Estimates, from a fitted model

ML-estimated Young's modulus [GPa]
FeP₀.₉Ge₀.₁, 288
Na₂S₀.₉₆Se₀.₀₄, 43.1